Machine-learning estimates, not calculations

InGaZnO4 (space group P2/m), Mn_Ga-V_In complex, an ordered alloy / estimated HSE06 (remark: shallow levels aren't counted) / transition level above valence band (+1/0): 1.02 eV
wurtzite ZnO, Li at an interstitial site adjacent to one Li atom in an interstitial position / surrogate HSE06 / fixed-charge binding energy (q = +2): -0.32 eV
monoclinic ZrO2, Si at a site normally held by O next to an extra Na atom between lattice sites / ML-HSE06 (remark: shallow levels aren't counted) / ε(+7/+5) − E_V: 2.17 eV
diamond, interstitial Be next to interstitial F / ML-estimated HSE06 (remark: shallow levels aren't counted) / 0/-1 thermodynamic level (from VBM): 4.61 eV
hafnon (HfSiO4), complex of Zn on the Si site and an extra, interstitial F atom / ML-estimated HSE06 (remark: shallow levels aren't counted) / 0/-1 charge-state transition energy above the VBM: 1.23 eV
α-quartz SiO2 (space group P3221), 1NN complex of B occupying one Si site with one Be atom in place of a host Si atom / ML-estimated HSE06 (remark: shallow levels aren't counted) / location of ε(0/-1) above the valence band edge: 2.23 eV
Sc2O3 (space group Ia-3), interstitial Pt atoms, q = +4, bixbyite / ML-estimated r2SCAN / migration barrier: 2.25 eV
2H-AlN, Sn on Al's site next to interstitial Co / estimated HSE06 (remark: shallow levels aren't counted) / 0/-1 level, VBM-referenced: 4.93 eV
Cu2O (space group Pn-3m), first-neighbour pair formed by a single H interstitial and F at a site normally held by O / estimated HSE06 (remark: shallow levels aren't counted) / distance of the +1/0 level below the conduction band: 1.86 eV
4H-silicon carbide, vanadium dopant on a Si site neighboring a Be dopant on a Si site / estimated HSE06 / binding energy (neutral defects, isolated defects minus complex): 1.45 eV
wurtzite GaN (space group P63mc), vacancy on the N sublattice immediately neighbouring an extra Co atom between lattice sites / surrogate HSE06 / binding energy of the +1 complex: 1.52 eV
germanium, O in place of one Ge atom beside Al at a Ge site / estimated HSE06 (remark: shallow levels aren't counted) / transition level above valence band (+1/0): 0.34 eV
monoclinic Ga2O3, first-neighbour pair formed by Ga at an interstitial site and one As atom in place of a host O atom / ML-HSE06 / energy lowering upon pairing, As_O(-1) + Ga_i(+3) → As_O–Ga_i(+2): 2.02 eV
rutile TiO2, one Mo atom in place of a host Ti atom in the first coordination shell of one As atom in place of a host O atom / estimated HSE06 / fixed-charge binding energy (q = +8): -0.73 eV
ferroelectric orthorhombic HfO2, substitutional Sc on the Hf site and an extra Mn atom between lattice sites side by side / ML-HSE06 (remark: shallow levels aren't counted) / energy of the -3/-4 transition above the valence band top: 5.85 eV
θ-Al2O3, Zr on Al's site next to interstitial Cl / surrogate HSE06 (remark: shallow levels aren't counted) / thermodynamic charge transition level (-1/-2) from the valence band: 6.2 eV
zinc-blende GaAs, O atom occupying an As site next to Sr replacing a Ga atom / surrogate HSE06 / neutral complex dissociation energy: 2.67 eV
rutile SnO2, nearest-neighbour configuration of a single Si atom replacing Sn and Mo on the Sn sublattice / ML-HSE06 (remark: shallow levels aren't counted) / (+1/0) level measured from the valence band maximum: 2.8 eV
beta-Si3N4 (space group P63/m), 1NN complex of an interstitial H atom with one Fe atom in an interstitial position / surrogate HSE06 (remark: shallow levels aren't counted) / ε(+2/+1) referenced to the valence band edge: 1.79 eV
zinc-blende ZnS (space group F-43m), Ni_Zn-Sc_Zn pair / ML-estimated HSE06 / association energy for Ni_Zn(0) + Sc_Zn(+1) → Ni_Zn–Sc_Zn(+1): 0.07 eV
hexagonal La2O3 (space group P-3m1), W_La-Mn_i pair / surrogate HSE06 / binding energy (positive if they attract) (W_La(-1) + Mn_i(-1) → W_La–Mn_i(-2)): 1.61 eV
quartz-type GeO2, Mg_Ge-Si_Ge complex / estimated HSE06 (remark: shallow levels aren't counted) / energy of the -1/-2 transition above the valence band top: 3.02 eV
silicon, Cr interstitial paired with a H_i interstitial / ML-HSE06 (remark: shallow levels aren't counted) / E_C − ε(+1/0): 0.9 eV
tetragonal SrTiO3, Te substituting for O with the N-on-O substitution as its nearest neighbour / estimated HSE06 (remark: shallow levels aren't counted) / (+4/+3) level measured from the valence band maximum: 1.49 eV